Surrogate-model predictions

formula & symmetry & case & method & binding energy (positive if they attract) (Mn_i(0) + Na_i(+1) → Mn_i–Na_i(+1)) [eV] \\
\hline
monoclinic HfO2 & P21/c & Mn_i interstitial paired with a Na atom at an interstitial site & ML-predicted HSE06 & 0.16 \\